# Predictions of a model fitted to DFT for possibly hypothetical materials (not calculations)

Calculations on the (100) surface of BaPtSn2Ge (I4mm) with ML-RPBE yield an oxygen adsorption energy calculated with the RPBE functional of -0.36 eV. With ML-r²SCAN, we obtain for Ga<sub>5</sub>MnSc<sub>3</sub> (No. 38) a shear modulus μ of 61 GPa. Calculations on Ti2Pd on AlSb(001) with ML-r²SCAN yield an interface energy per unit area of 0.49 J m⁻². With ML-r2SCAN+rVV10, we obtain for Ga<sub>3</sub>VH<sub>3</sub>S<sub>3</sub>F<sub>11</sub> (No. 61) an electron effective mass of 21.2 m0. With ML-r²SCAN, we obtain for non-crystalline Si<sub>0.53</sub>Al<sub>0.27</sub>Ca<sub>0.2</sub>O<sub>0.85</sub>N<sub>0.54</sub> (remark: a learned potential made the glass) a static relative permittivity ε<sub>r</sub> of 8.8. With ML-r²SCAN, we obtain for Al<sub>2</sub>Zn<sub>4</sub>InHf (No. 187) an ω<sub>p</sub> of 4.95 eV. Calculations on non-crystalline Te<sub>32</sub>S<sub>28</sub>Ga<sub>22</sub>Si<sub>10</sub>Ge<sub>8</sub> with an ML model of a learned potential yield a ρ of 4.05 g/cm³. Calculations on Co<sub>3</sub>Nb<sub>5</sub>Y (No. 47) with ML-r²SCAN yield a heat of formation of 0.00 eV per atom. Calculations on non-crystalline SiO<sub>2</sub>-Y<sub>2</sub>O<sub>3</sub>-Al<sub>2</sub>O<sub>3</sub>-Sc<sub>2</sub>O<sub>3</sub> (molar ratio 63:30.1:3.4:3.4) with an ML model of a learned potential yield a ρ of 3.77 g/cm³. With ML-r²SCAN, we obtain for GaMgAgTe<sub>3</sub> (No. 8) a high-frequency dielectric constant ε<sub>∞</sub> (r2SCAN) of 7.87. Calculations on F on O's site in PrOBr (P4/nmm) (in the growth that favours it most) with ML-r2SCAN+rVV10 with HSE06 band edges (remark: further charges may be stable) yield a defect formation energy E^f for a mid-gap Fermi level of -1.59 eV. With ML-r²SCAN, we obtain for AlHg<sub>2</sub>CuTe<sub>4</sub> (No. 82) a high-frequency dielectric constant ε<sub>∞</sub> (r2SCAN) of 11.7. Calculations on Zr2Ni on InP(110) with ML-r2SCAN with HSE06 band edges (remark: this method failed a lab check) yield a barrier height Φ<sub>Bn</sub> of 0.30 eV. With ML-r²SCAN, we obtain for SrTlLiO<sub>3</sub> (No. 11) a heat of formation of -1.87 eV per atom. With ML-r²SCAN, we obtain for a PtSn/ZnO(000-1) Schottky junction an interface energy per unit area of 1.33 J m⁻². With ML-HSE06 with spin–orbit coupling, we obtain for the CdS<sub>1−x</sub>Se<sub>x</sub> (x = 0.875)–AlAs<sub>1−x</sub>Sb<sub>x</sub> (x = 0.5) heterointerface, pseudomorphic on InAs(110) (remark: this method failed a lab check) a hole barrier from CdS<sub>0.125</sub>Se<sub>0.875</sub> into AlAs<sub>0.5</sub>Sb<sub>0.5</sub> of -1.07 eV. With ML-r2SCAN+rVV10, we obtain for Bi<sub>2</sub>Si<sub>2</sub>S<sub>5</sub>(SH)<sub>4</sub> in bilayer form (remark: this method failed a lab check) a work of separation of 0.290 J m⁻². With ML-r²SCAN, we obtain for Zr in the Ta matrix (T = 800 K) a ΔG<sub>seg</sub> at grain boundaries of -0.52 eV. Calculations on amorphous Nb77S10La9Hf4 oxynitride with 40% N with ML-r2SCAN with HSE06's shift (remark: a learned potential made the glass; this method failed a lab check) yield a predicted band gap energy by the Tauc method of 3.09 eV. Calculations on Cd(0001) in contact with MoO<sub>3</sub>(100) with ML-r2SCAN+rVV10 (remark: this method failed a lab check) yield a work of separation of 0.64 J m⁻². With ML-r²SCAN, we obtain for the (101) face of Cu<sub>2</sub>AgSbTe<sub>4</sub> (No. 121) an E<sub>ads</sub>(Cl) from r2SCAN of -0.22 eV. Calculations on rhombohedral ScAlCr<sub>2</sub>S<sub>6</sub>(10-17) surface (R3) with ML-RPBE yield an oxygen adsorption energy calculated with the RPBE functional of 0.54 eV. Calculations on the Ag_Si + Si_Ag antisite pair in Ag<sub>3</sub>Si (No. 59) (charge: 0) with ML-r²SCAN yield an energy required to interchange two atoms on nearby lattice sites of 0.12 eV. Calculations on Rb8Ge4Sb4O3S13I4 (P1) with ML-r2SCAN+rVV10 and HSE06 yield a high-frequency relative permittivity of 4.02.